1. LiInTeSe (Cm): ML-HSE06 below-gap reflectance 0.172
2. rhombohedral Y2(SO4)3 (#167): ML-HSE06 below-gap reflectance 0.0395
3. orthorhombic NiSO3 (#62): ML-HSE06 below-gap reflectance 0.097
4. orthorhombic NiTeO3 (#62): ML-HSE06 below-gap reflectance 0.147